Estimated by a model fitted to DFT

{"formula": "Nb2B3 (010) (Cmcm)/PbTe (100) (Fm-3m) interface", "xc": "surrogate r²SCAN+rVV10", "remark": "this method failed a lab check: work of separation", "work of separation [J/m²]": 2}
{"formula": "SrPd2 (111) (Fd-3m)/Ta2C (01-11) (P-3m1) interface", "xc": "surrogate r²SCAN+rVV10", "work of separation [J/m²]": 2.3}
{"formula": "CaWO4 (001) (I41/a)/BN (0001) (P63/mmc) interface", "xc": "surrogate r²SCAN+rVV10", "work of separation [J/m²]": 0.3}
{"formula": "P42/nmc Nb4O5(100) on P63/mmc Tm(10-11)", "xc": "surrogate r²SCAN+rVV10", "work of separation [J/m²]": 3.7}
{"formula": "I4/mcm Zr2Ni(101) on Fm-3m Au(111)", "xc": "surrogate r²SCAN+rVV10", "work of separation [J/m²]": 3.8}
{"formula": "LaZn5 (0001) (P6/mmm)/GaN (10-10) (P63mc) interface", "xc": "surrogate r²SCAN+rVV10", "remark": "this method failed a lab check: work of separation", "work of separation [J/m²]": 2}
{"formula": "NdGa2 (0001) (P6/mmm)/Ag (110) (Fm-3m) interface", "xc": "surrogate r²SCAN+rVV10", "work of separation [J/m²]": 2.2}
{"formula": "SrSb2O6 (11-20) (P-31m)/La4Ti3O12 (0001) (R-3) interface", "xc": "surrogate r²SCAN+rVV10", "work of separation [J/m²]": 1.4}
{"formula": "MoP (10-10) (P-6m2)/BaPd (111) (Cmcm) interface", "xc": "surrogate r²SCAN+rVV10", "work of separation [J/m²]": 2.2}
{"formula": "Ni2Si (001) (Pnma)/TbN (100) (Fm-3m) interface", "xc": "surrogate r²SCAN+rVV10", "remark": "this method failed a lab check: work of separation", "work of separation [J/m²]": 2.3}
{"formula": "LuPd (100) (Pm-3m)/Ta2C (10-10) (P-3m1) interface", "xc": "surrogate r²SCAN+rVV10", "work of separation [J/m²]": 4.6}
{"formula": "Mo3Si (111) (Pm-3n)/Nb (110) (Im-3m) interface", "xc": "surrogate r²SCAN+rVV10", "work of separation [J/m²]": 4.6}